# Values estimated by a neural network for real and hypothetical materials (not first-principles results)

orthorhombic In3Ir5 (#65) / ML-r²SCAN / K 228 GPa